Surrogate-model predictions

| Formula | Method | Remark | Interfacial work of separation [J/m^2] |
|---|---|---|---|
| cubic MgAu(110)/trigonal HfTe₂(0001) stack | ML-r2SCAN+rVV10 | - | 0.68 |
| Ba(110) deposited on IrO₂(110) (rutile type) | ML-r2SCAN+rVV10 | this method has passed no lab check, and failed one on pairs that react | 3.47 |
| Ir(111) deposited on YOF(0001) (rhombohedral oxyfluoride type) | ML-r2SCAN+rVV10 | this method failed a lab check: a work of adhesion's change between two substrates | 0.52 |
| tetragonal NbP(103)/ferroelectric orthorhombic ZrO₂(110) stack | ML-r2SCAN+rVV10 | this method failed a lab check: work of separation | 1.46 |
| monoclinic MoO₂(10-1)/orthorhombic TiSi(110) stack | ML-r2SCAN+rVV10 | - | 2.18 |
| FeB-type ZrGe(110)/cubic LaMg(100) stack | ML-r2SCAN+rVV10 | - | 2.2 |
| hexagonal Nb₂AlC(10-10)/zircon-type ZrSiO₄(110) stack | ML-r2SCAN+rVV10 | this method failed a lab check: work of separation | 1.11 |
| P63mc BeO(11-20) on R-3m KLaTe2(01-12) | ML-r2SCAN+rVV10 | - | 0.27 |
| Pt₃Sn(111) deposited on SrMoO₄(112) (scheelite type) | ML-r2SCAN+rVV10 | this method failed a lab check: a work of adhesion's change between two substrates | 0.67 |
| monoclinic In₂Ge₂O₇(110)/rhombohedral KPrO₂(0001) stack | ML-r2SCAN+rVV10 | - | 0.92 |
| cubic Ir₃Ge₇(110)/hexagonal Co(0001) stack | ML-r2SCAN+rVV10 | - | 3.25 |
| zinc-blende BeTe(110)/antifluorite K₂Te(111) stack | ML-r2SCAN+rVV10 | - | 0.17 |
| Pnma GdGaO3(100) on F-43m GaN(110) | ML-r2SCAN+rVV10 | - | 2.05 |
| B2 TiRe(110)/fcc Rh(110) stack | ML-r2SCAN+rVV10 | - | 5.41 |
| bcc Ta(110)/orthorhombic V₆Si₅(110) stack | ML-r2SCAN+rVV10 | - | 4.55 |
| hexagonal Ti(0001)/cubic ScPt(111) stack | ML-r2SCAN+rVV10 | - | 3.8 |